glassy silicon boron oxynitride (Si0.94B0.06O1.313N0.438)
functional: ML-r²SCAN+rVV10
remark: a learned potential made the glass
material density: 2.41 g cm⁻³

Y4MgRh2Ag (No. 166)
functional: ML-r2SCAN
plasma frequency: 4.14 eV

Sr4AlGa2Ag (No. 164)
functional: ML-r²SCAN+rVV10
modulus of rigidity (G): 13.4 GPa

Ir4Si5 (No. 35)
functional: ML-r2SCAN
average linear thermal expansion coefficient at 300 K: 6.6 ppm/°C